These calculated values have been blurred a little, so none is exact

bcc tungsten (Im-3m, no. 229), diffusion of W-site Zr via W vacancies by approximate r2SCAN meta-GGA => migration barrier (in all three dimensions) 2.03 eV
orthorhombic disilicon dinitride oxide (Cmc21, no. 36), diffusion of interstitial Sb, singly negative by approximate r2SCAN meta-GGA => migration barrier (along [0 0 1]) 0.22 eV
GeO2 (P3121), In migration by the interstitial mechanism, α-quartz, charge +1 by approximate HSE06 hybrid DFT (remark: The lowest form's or the saddle's largest moves, in the smaller cell and then in HSE06, add up to over 0.8 Å, so HSE06's value is less sure) => migration barrier (along [0 0 1]) 0.6 eV
rock-salt magnesium oxide (Fm-3m, no. 225), diffusion of interstitial In, triply positive by approximate HSE06 hybrid DFT (remark: In r2SCAN a form with the displaced host atom further from the guest, or the host further rearranged, lies up to 0.9 eV below the lowest compact form) => migration barrier (in all three dimensions) 1.48 eV